Estimated by a model fitted to DFT

Formula, System, Theory, Activation energy for migration [eV]
YOF, "substitutional Re on the Y sublattice diffusing with a Y vacancy, q = -4, rhombohedral", ML-predicted HSE06, 3.04